formula; space group; case; method; remark; result
RbTaO3; C2/m, no. 12; molybdenum replacing tantalum (Mo_Ta), in the growth that favours it most; ML-r2SCAN with HSE06 band edges; further charges may be stable; formation energy with Fermi level in mid gap -0.03 eV
Cu2ZnGeS4; Pmn2_1, no. 31; manganese replacing germanium (Mn_Ge), in the growth that favours it most; ML-r2SCAN with HSE06 band edges; further charges may be stable; formation energy with Fermi level in mid gap 0.72 eV
CaSiO3; P2_1/c, no. 14; hydrogen interstitial defect (H_i), in the growth that favours it most; ML-r2SCAN with HSE06 band edges; further charges may be stable; formation energy with Fermi level in mid gap 1.08 eV
Cd4BeSe5; I-4, no. 82; antimony replacing selenium (Sb_Se), in the growth that favours it most; ML-r2SCAN+rVV10 with HSE06 band edges; further charges may be stable; formation energy with Fermi level in mid gap 1.22 eV
ordered Ba0.25Sr0.75O; Cmmm, no. 65; nitrogen replacing oxygen (N_O), in the growth that favours it most; ML-r2SCAN with HSE06 band edges; further charges may be stable; formation energy with Fermi level in mid gap 1.10 eV
TbRh3S6; P2_1/m, no. 11; hydrogen interstitial defect (H_i); an ML model of the study of a defect (r2SCAN+rVV10, against HSE06's band edges); further charges may be stable; defect's formation energy in mid-gap, under the growth that favours it 1.30 eV
BrCrO3; P-31m, no. 162; bromine-site vacancy (V_Br), in the growth that favours it most; ML-r2SCAN with HSE06 band edges; further charges may be stable; formation energy with Fermi level in mid gap 1.68 eV
Bi2O2Te; I4/mmm, no. 139; nitrogen replacing oxygen (N_O); an ML model of the study of a defect (r2SCAN, against HSE06's band edges); further charges may be stable; defect's formation energy in mid-gap, under the growth that favours it 2.29 eV
Cs2Zn3S4; Ibam, no. 72; vanadium replacing zinc; an ML model of the study of a defect (r2SCAN, against HSE06's band edges); further charges may be stable; defect's formation energy in mid-gap, under the growth that favours it 0.86 eV
BiSc3O6; Ia-3; O vacancy, in the growth that favours it most; ML-r2SCAN with HSE06 band edges; further charges may be stable; formation energy with Fermi level in mid gap 2.36 eV
LiAlSiO4; R3; Cl on O's site, in the growth that favours it most; ML-r2SCAN with HSE06 band edges; further charges may be stable; formation energy with Fermi level in mid gap 1.50 eV
CdSi(PO4)2; C2/m; K on Cd's site, in the growth that favours it most; ML-r2SCAN with HSE06 band edges; further charges may be stable; formation energy with Fermi level in mid gap 0.58 eV
ordered Mg0.75Cd0.25Te; P-43m, no. 215; hydrogen interstitial defect (H_i); an ML model of the study of a defect (r2SCAN+rVV10, against HSE06's band edges); further charges may be stable; defect's formation energy in mid-gap, under the growth that favours it 2.01 eV
MgPo; F-43m, no. 216; magnesium-site vacancy (V_Mg), in the growth that favours it most; ML-r2SCAN with HSE06 band edges; further charges may be stable; formation energy with Fermi level in mid gap 1.61 eV
CaO; Fm-3m, no. 225; silver interstitial defect (Ag_i); an ML model of the study of a defect (r2SCAN, against HSE06's band edges, with one trapped carrier's self-interaction removed); further charges may be stable; defect's formation energy in mid-gap, under the growth that favours it 6.42 eV
CuGa3As2Se2; P-4m2; F on Se's site, in the growth that favours it most; ML-r2SCAN with HSE06 band edges; further charges may be stable; formation energy with Fermi level in mid gap 1.73 eV
Rb2WO4; C2/m; Cl on O's site, in the growth that favours it most; ML-r2SCAN with HSE06 band edges; further charges may be stable; formation energy with Fermi level in mid gap 1.71 eV
C14H12N2O4S; P-1, no. 2; interstitial carbon (C_i), in the growth that favours it most; ML-r2SCAN with HSE06 band edges; further charges may be stable; formation energy with Fermi level in mid gap 2.55 eV
ordered HfSe0.5S1.5; Pm, no. 6; selenium-site vacancy (V_Se), in the growth that favours it most; ML-r2SCAN+rVV10 with HSE06 band edges; further charges may be stable; formation energy with Fermi level in mid gap 1.19 eV
ScInS2; R-3m; Co on Sc's site; an ML model of the study of a defect (r2SCAN+rVV10, against HSE06's band edges); further charges may be stable; defect's formation energy in mid-gap, under the growth that favours it 0.63 eV
HoErAg2Se4; Cmm2, no. 35; erbium-site vacancy (V_Er), in the growth that favours it most; ML-r2SCAN with HSE06 band edges; further charges may be stable; formation energy with Fermi level in mid gap 0.05 eV
Sr3Ga2P4; C2/c, no. 15; sulfur interstitial defect (S_i); an ML model of the study of a defect (r2SCAN, against HSE06's band edges); further charges may be stable; defect's formation energy in mid-gap, under the growth that favours it 1.87 eV
H3Zn2SbO6; P-1; Sb on Zn's site, in the growth that favours it most; ML-r2SCAN with HSE06 band edges; further charges may be stable; formation energy with Fermi level in mid gap 1.03 eV
Li2PdO2; Immm, no. 71; nitrogen replacing oxygen (N_O), in the growth that favours it most; ML-r2SCAN with HSE06 band edges; further charges may be stable; formation energy with Fermi level in mid gap 2.90 eV